Machine-learning estimates, not calculations

V-terminated V₃Si(001) (A15 type) covered by Pd(001) by ML-r²SCAN+rVV10 (remark: this method has passed no lab check, and failed one on pairs that react) -> interfacial work of separation 5.01 J/m^2
Pm-3m YMg(100) on Pm-3n V3Sb(100) by ML-r²SCAN+rVV10 -> interfacial work of separation 2.72 J/m^2
R3̄m NaHF₂(011̄2) covered by I4/m Ti₅Se₄(110) by ML-r²SCAN+rVV10 (remark: this method failed a lab check: work of separation) -> interfacial work of separation 0.5 J/m^2
P4̄m2 Ga₂AsP(112) [zincblende (110)] covered by F4̄3m ZnSe(100) by ML-r²SCAN+rVV10 -> interfacial work of separation 0.55 J/m^2
Pnnm OsAs₂(010) covered by I4̄2d ZnGeAs₂(101) by ML-r²SCAN+rVV10 -> interfacial work of separation 0.95 J/m^2
Pnma Ca₃SiO(100) covered by P6₃/mmc CuS(0001) by ML-r²SCAN+rVV10 (remark: this method failed a lab check: work of separation) -> interfacial work of separation 1.97 J/m^2
P4/mmm MnIr(112) covered by Pm3̄m Ni₃Ge(100) by ML-r²SCAN+rVV10 -> interfacial work of separation 4.56 J/m^2
P6₃/mmc V₂GaC(0001) covered by P4̄2₁c Pd₄S(110) by ML-r²SCAN+rVV10 -> interfacial work of separation 4.84 J/m^2
Fd3̄m SrPd₂(100) covered by P6₃/mmc Pt₂Si₃(101̄0) by ML-r²SCAN+rVV10 -> interfacial work of separation 2.63 J/m^2
Fm-3m Pt(110) on R-3m RbNdO2(10-14) by ML-r²SCAN+rVV10 (remark: this method failed a lab check: work of separation) -> interfacial work of separation 1.51 J/m^2
I-42d CuInTe2(110) on Pca21 ZrO2(110) by ML-r²SCAN+rVV10 -> interfacial work of separation 0.63 J/m^2
Pm3̄m VRh₃(100) covered by P6/mmm LaZn₅(101̄0) by ML-r²SCAN+rVV10 -> interfacial work of separation 3.95 J/m^2